{"compound": "CaZr0.5Hf0.5O3/BaTi0.25Ge0.75O3 on GdScO3(001)", "method": "an ML model of a dielectric-dependent hybrid with spin–orbit coupling", "remark": "this method failed a lab check", "valence band offset ΔE_v (positive if lower in BaTi0.25Ge0.75O3) [eV]": -0.47}
{"compound": "Fe3GaPt4", "space_group": "P4/mmm, #123", "system": "(112) surface", "method": "ML-r2SCAN meta-GGA", "WF [eV]": 4.87}
{"compound": "AlAsP (P fraction 0.6875)/In0.375Al0.625As0.5Sb0.5 interface on Al0.8125Ga0.1875Sb(001)", "method": "ML-HSE06 with spin–orbit coupling", "remark": "this method failed a lab check", "valence band offset ΔE_v (positive if lower in In0.375Al0.625As0.5Sb0.5) [eV]": -0.36}
{"compound": "BaSbTe4Zn", "space_group": "C2/m, #12", "system": "(010) surface", "method": "ML-RPBE", "ΔE_NH2* (RPBE) [eV]": 0.53}
{"compound": "ZnSc4As4Se", "space_group": "R3m", "method": "ML-r2SCAN+rVV10", "remark": "without LO-TO splitting", "highest Γ-point phonon frequency [cm^-1]": 298}
{"compound": "Zr", "space_group": "P6/mmm", "system": "dilute Sr solute", "method": "ML-r2SCAN meta-GGA", "heat of solution with respect to the pure elemental solute [eV]": 1.88}
{"compound": "monolayer MoSe2 on Pd(111)", "method": "ML-r2SCAN+rVV10 with HSE06 band edges", "remark": "this method failed a lab check", "φ_Bn [eV]": 1.01}
{"compound": "AlHO4Si phase Egg", "system": "(010) surface, from the bulk band edges", "method": "ML-r2SCAN meta-GGA", "IP [eV]": 7.36}
{"compound": "Ba4C8TiZr2", "space_group": "C2/m, #12", "method": "ML-r2SCAN meta-GGA", "bulk modulus [GPa]": 66}
{"compound": "MoNiO4", "space_group": "C2/m, #12", "method": "ML-r2SCAN meta-GGA", "ΔH_f [eV/atom]": -1.81}
{"compound": "Ag2Ba5Pd", "space_group": "C2/c, #15", "method": "ML-r2SCAN meta-GGA", "plasma frequency [eV]": 1.59}
{"compound": "amorphous Ni64Si36 oxynitride with 28% N", "method": "ML-r2SCAN with HSE06's shift", "remark": "a learned potential made the glass; this method failed a lab check", "estimated Tauc gap energy E_T [eV]": 3.75}
{"compound": "Fm-3m Co2MnSi(110)/Cc copper germanium selenide (010) interface", "method": "ML-r2SCAN+rVV10 with HSE06 band edges", "remark": "this method failed a lab check", "φ_Bn [eV]": -0.20}
{"compound": "N4P3Pm3Te3Tl", "space_group": "Pca21, #29", "method": "ML-r2SCAN meta-GGA", "ρ(300 K) [μΩ cm]": 52}
{"compound": "BeMg2SSe2", "space_group": "Cc, #9", "system": "(010) surface", "method": "ML-r2SCAN+rVV10", "IP [eV]": 6.43}
{"compound": "P-31m ditantalum nitride (10-10)/Pnma lanthanum gallate (100) interface", "method": "ML-r2SCAN+rVV10 with HSE06 band edges", "remark": "this method failed a lab check", "φ_Bn [eV]": 1.40}
{"compound": "non-crystalline 66.7SiO2-20.7La2O3-6.7Al2O3-6Nb2O5 (mol%)", "method": "ML-r2SCAN+rVV10", "remark": "a learned potential made the glass", "E_form [eV/atom]": -3.26}
{"compound": "copper selenophosphate (Cu3PSe4)", "space_group": "I-42m", "system": "Dy-on-Cu substitution", "method": "ML-r2SCAN with HSE06 band edges", "remark": "further charges may be stable; 4f levels left out", "trap level E_t − E_v (+/0) [eV]": 0.63}
{"compound": "α-In2Se3 monolayer (tetrahedral indium down) contacted by osmium(0001)", "method": "ML-r2SCAN+rVV10 with HSE06 band edges", "remark": "this method failed a lab check", "φ_Bn [eV]": 0.13}
{"compound": "non-crystalline As32Se43Te25", "method": "ML-r2SCAN with HSE06's shift", "remark": "a learned potential made the glass; this method failed a lab check", "estimated Tauc gap energy E_T [eV]": 1.09}
{"compound": "ZrS", "space_group": "P63/mmc", "system": "(11-20) surface", "method": "ML-r2SCAN meta-GGA", "WF [eV]": 3.49}
{"compound": "Ge2Mo2Pd3", "space_group": "C2/m, #12", "method": "ML-r2SCAN meta-GGA", "plasma frequency [eV]": 3.11}
{"compound": "Sr3VO5", "space_group": "I4/mcm", "method": "ML-HSE06 hybrid DFT", "estimated band gap [eV]": 2.61}
{"compound": "O32PtSi7Sr16", "space_group": "P1, #1", "method": "ML-r2SCAN meta-GGA", "ΔH_f [eV/atom]": -3.12}
{"compound": "a-Hf82Si10Ta8", "method": "ML-r2SCAN meta-GGA", "remark": "a learned potential made the glass; the modulus is about 15% above a fully relaxed glass's", "Young's modulus (Y) [GPa]": 105}
{"compound": "α-In2Se3 monolayer (octahedral indium down) contacted by aluminum(110)", "method": "ML-r2SCAN+rVV10", "unrelaxed interfacial cleavage energy [J m⁻²]": 1.70}
{"compound": "HO3V", "space_group": "P21/c, #14", "system": "(010) surface", "method": "ML-r2SCAN meta-GGA", "surface energy [J m⁻²]": 0.17}
{"compound": "O3TiZr", "space_group": "Pca21, #29", "system": "one zirconium and one titanium atom with their lattice sites swapped, charge: 0", "method": "ML-r2SCAN meta-GGA", "antisite pair formation energy (nearby sites) [eV]": 0.88}
{"compound": "C9H12N6OS", "space_group": "P-1, #2", "method": "ML-r2SCAN+rVV10", "ΔH_f [eV/atom]": -0.10}
{"compound": "BiNa3S4", "space_group": "Pm-3m, #221", "method": "ML-r2SCAN+rVV10", "shear modulus of elasticity [GPa]": 27.2}
{"compound": "zinc(0001)/lithium metasilicate-type lithium metasilicate (100) stack", "method": "ML-r2SCAN+rVV10 with HSE06 band edges", "φ_Bn [eV]": 3.26}
{"compound": "Al3Nd2Ni2", "space_group": "C2/m, #12", "method": "ML-r2SCAN meta-GGA", "ΔH_f [eV/atom]": -0.53}